Surrogate-model predictions

surrogate r²SCAN+rVV10 gives the cubic Rb<sub>2</sub>S(110)/tetragonal CuAlSe<sub>2</sub>(110) interface a work of separation of 0.9 J/m².
surrogate r²SCAN+rVV10 predicts that the TaN(11-20) [P-62m]/cubic SrZrO<sub>3</sub>(100) interface (remark: this method failed a lab check: work of separation) has a work of separation of 1.7 J/m².
surrogate r²SCAN+rVV10 gives Pnma Co2Si(100) on Cmcm ScGe2(021) a work of separation of 3.9 J/m².
surrogate r²SCAN+rVV10 predicts that the fcc Cu(100)/tetragonal InGaSb<sub>2</sub>(100) [zincblende (110)] interface (remark: this method failed a lab check: work of separation) has a work of separation of 1.7 J/m².